Formula, Space group, Case, Functional, Remark, Transition level above valence band (0/-1) [eV]
AgAl₃Sb₂Te₂, P4̄m2, Vac_{Ag} defect, ML-hybrid DFT (HSE06), further charges may be stable, 0.06
Tl₂Bi₂US₆ (thallium bismuth uranium sulfide), C2/m, Vac_{Tl} defect, ML-DD-RSH-CAM, further charges may be stable, 0.46
BaBPO5, P3221, K on Ba's site, ML-r2SCAN with HSE06 band edges, further charges may be stable, 1.39
YCuTe2, P3m1, Mg on Y's site, ML-r2SCAN+rVV10 with HSE06 band edges, further charges may be stable, 0.02
Ba3TiAs4, Pnma, interstitial H, ML-r2SCAN+rVV10 with HSE06 band edges, further charges may be stable, 0.69
Mg₂NbN₃ (magnesium niobium nitride), C2/c, Al_{Nb} defect, ML-hybrid DFT (HSE06), further charges may be stable, 0.17
Cu₃PSe₃S, Cm, As_{Se} defect, ML-r2SCAN with HSE06 band edges, further charges may be stable, 0.14
BaTl2Cd3Te6, I-4m2, C on Te's site, ML-DD-RSH-CAM, further charges may be stable, 0.49
Mg2In2SeS4, P-3m1, S vacancy, ML-r2SCAN with HSE06 band edges, further charges may be stable, 1.44
InSiP₃, Pnma, C_{P} defect, ML-hybrid DFT (HSE06), further charges may be stable, 0.04
C₇H₈BBrO₃, P1̄, Oᵢ defect, ML-hybrid DFT (HSE06), further charges may be stable, 2.71
MgO (magnesium oxide), P6₃/mmc, Cu_{Mg} defect, ML-r2SCAN+rVV10 with HSE06 band edges, further charges may be stable, 3.59
BiI3, R-3, Sn on Bi's site, ML-r2SCAN+rVV10 with HSE06 band edges, further charges may be stable, 1.27
Mg₂B₂₄C, P4̄n2, Al_{C} defect, ML-hybrid DFT (HSE06), further charges may be stable, 1.51
ThV₄O₁₂ (thorium vanadium oxide), I4₁/acd, Ti_{V} defect, ML-r2SCAN with HSE06 band edges, further charges may be stable, 1.46
TaGaTeBr₅Cl, P6₃/m, Vac_{Ga} defect, ML-hybrid DFT (HSE06), further charges may be stable, 1.11